Estimated by a model fitted to DFT

We ran ML-estimated HSE06 on diffusion of interstitial Se in garnet Y3Al5O12 (doubly positive) and found that its migration barrier is 1.23 eV.
We ran ML-r²SCAN on diffusion of interstitial Co in zinc-blende CdTe (doubly positive) and found that its migration barrier is 0.45 eV.
When diffusion of interstitial Ni in rhombohedral LaAlO3 (net charge 0) is calculated with estimated r²SCAN, the migration barrier is 1.14 eV.
When diffusion of interstitial Cr in 4H-SiC (doubly positive) is calculated with surrogate r²SCAN, the migration barrier is 3.12 eV.